Compound	Space group	Theory	ε′(633 nm)
Sb4Ta3	No. 166	ML-r2SCAN+rVV10	5